Task: estimate the ML-DFT (r2SCAN) result for I₆Na₂O₁₈Zr (R3̄, No. 148) (remark: without LO-TO splitting).
Answer: maximum zone-center phonon frequency (no LO-TO splitting) 851 1/cm

Task: estimate the ML-r2SCAN+rVV10 result for C₂CuF (C222₁, No. 20) (at 300 K).
Answer: isotope-pure lattice thermal conductivity (LTC) 4.2 W m-1 K-1

Task: estimate the ML-r2SCAN+rVV10 with HSE06 band edges result for PbTe (111) contacted by ZrNi₃ (101̄1) (remark: this method failed a lab check).
Answer: φ_Bn -0.33 eV

Task: estimate the ML-hybrid DFT (HSE06) result for amorphous Y43As37Al13Mg7 oxide (remark: a learned potential made the glass).
Answer: estimated E_g including tail states 4.96 eV

Q: What does ML-r2SCAN+rVV10 give for As₅Cs₄Ge₄Mg₂P₃ (Ibam, No. 72) (at 300 K)?
A: The isotope-pure lattice thermal conductivity (LTC) is 1.26 W m-1 K-1.

Task: estimate the ML-DFT (r2SCAN) result for Ba2Zr3O8 (Pmmn) (temperature: 300).
Answer: lattice contribution to the thermal conductivity at 300 K (directional average, single isotope per element, r2SCAN + BTE) 4.3 W m-1 K-1

Task: estimate the ML-DFT (r2SCAN) result for Mg2Ir2Be (P4/mbm).
Answer: G 60 GPa

Q: What does ML-HSE06 + SOC give for the InGaAs (In content 87.5%)/Al₀.₁₈₇₅Ga₀.₈₁₂₅As₀.₄₃₇₅Sb₀.₅₆₂₅ heterojunction, strained to InP (110) (remark: this method failed a lab check)?
A: The CBO (second layer − the first layer) is 0.76 eV.

Task: estimate the ML-DFT (r2SCAN) result for Al₁₀Sr₇ (R3̄m, No. 166).
Answer: bulk elastic modulus 39.4 GPa

Task: estimate the ML-hybrid DFT (HSE06) result for Oᵢ in Al₂Ba₃O₁₂Y₄ (P2₁, No. 4) (remark: further charges may be stable).
Answer: transition level ε(0/-1) measured from the VBM 2.12 eV

Q: What does ML-DFT (r2SCAN) give for Mo₃Ti (Immm, No. 71)?
A: The plasma frequency is 6.22 eV.

Task: estimate the ML-r2SCAN+rVV10 with HSE06 band edges result for Au(111) on Y2SiO5(001) (X2 oxyorthosilicate structure).
Answer: φ_Bn 4.23 eV